Machine-learning estimates, not calculations

When the rhombohedral Bi3Se4(0001)/cubic protactinium nitride (111) interface is calculated with ML-r2SCAN+rVV10, the interfacial work of separation is 3.2 J/m2.